Estimated by a model fitted to DFT

ML-predicted r2SCAN+rVV10 predicts that pyrite-type PdAs2(111) grown on tetragonal Cs2HgO2(101) (remark: this method failed a lab check: work of separation) has an interface separation energy of 0.39 J/m^2. ML-predicted r2SCAN+rVV10 gives AlB2-type YbSi2(10-11) grown on face-centered cubic Ac(111) an interface separation energy of 1.89 J/m^2. ML-predicted r2SCAN+rVV10 predicts that hexagonal Mg(0001) grown on trigonal NiTe2(0001) has an interface separation energy of 1.01 J/m^2. ML-predicted r2SCAN+rVV10 predicts that L12 Ni3Si(100) grown on monoclinic Nb2Se3(10-1) has an interface separation energy of 2.11 J/m^2. ML-predicted r2SCAN+rVV10 predicts that P63/mmc Ti2GaC(0001) on Pm-3m PrHg(110) has an interface separation energy of 2.73 J/m^2. ML-predicted r2SCAN+rVV10 gives cubic Cu3Au(100) grown on tetragonal ZrH2(112) an interface separation energy of 2.46 J/m^2. ML-predicted r2SCAN+rVV10 gives tetragonal CuGaS2(101) grown on cubic Si(110) an interface separation energy of 1.54 J/m^2. ML-predicted r2SCAN+rVV10 gives body-centered cubic Mo(100) grown on tetragonal FeGa3(001) (remark: this method failed a lab check: work of separation) an interface separation energy of 4.02 J/m^2. ML-predicted r2SCAN+rVV10 predicts that hexagonal Ta2GaC(0001) grown on cubic Rb2SnCl6(111) (remark: this method failed a lab check: work of separation) has an interface separation energy of 1.74 J/m^2. ML-predicted r2SCAN+rVV10 predicts that a Cr(110) coating on Mg-terminated KMgF3(001) (remark: this method failed a lab check: a work of adhesion's change between two substrates) has a work of interfacial separation per unit area of 0.6 J/m^2. ML-predicted r2SCAN+rVV10 gives cubic Ca3SnO(110) grown on orthorhombic KAuO2(011) an interface separation energy of 1.19 J/m^2. ML-predicted r2SCAN+rVV10 gives CuAu-type NbIr(110) grown on tetragonal MoSi2(101) an interface separation energy of 4.84 J/m^2. ML-predicted r2SCAN+rVV10 predicts that cubic ScAl3(111) grown on rhombohedral Sb(0001) has an interface separation energy of 0.89 J/m^2. ML-predicted r2SCAN+rVV10 predicts that face-centered cubic Th(110) grown on A15 W(110) has an interface separation energy of 4.04 J/m^2. ML-predicted r2SCAN+rVV10 predicts that I4/mmm TiAl3(112) on Pnma Ni2Si(001) has an interface separation energy of 3.54 J/m^2. ML-predicted r2SCAN+rVV10 gives rhombohedral As(0001) grown on orthorhombic AgCuS(001) (remark: this method failed a lab check: work of separation) an interface separation energy of 0.74 J/m^2. ML-predicted r2SCAN+rVV10 predicts that cubic LaH2(111) grown on tetragonal Hf2Ge(112) has an interface separation energy of 2 J/m^2. ML-predicted r2SCAN+rVV10 predicts that antifluorite K2Te(110) grown on orthorhombic SrHfO3(001) has an interface separation energy of 0.77 J/m^2. ML-predicted r2SCAN+rVV10 gives tetragonal NbTe4(110) grown on cubic TmMg(100) an interface separation energy of 2.61 J/m^2. ML-predicted r2SCAN+rVV10 predicts that tetragonal SrS2(001) grown on cubic BaO(100) has an interface separation energy of 0.42 J/m^2. ML-predicted r2SCAN+rVV10 gives rhombohedral HgIn(10-14) grown on orthorhombic PdGe(011) an interface separation energy of 1.62 J/m^2. ML-predicted r2SCAN+rVV10 predicts that P-3m1 Ag2F(01-11) on R-3m CuFeO2(01-12) (remark: this method failed a lab check: work of separation) has an interface separation energy of 1.63 J/m^2. ML-predicted r2SCAN+rVV10 gives MgCu2-type NdPt2(100) grown on hexagonal NbB2(11-20) an interface separation energy of 3.5 J/m^2. ML-predicted r2SCAN+rVV10 predicts that Pm-3m ThRh3(110) on Pnma Cr3C2(101) has an interface separation energy of 4.63 J/m^2.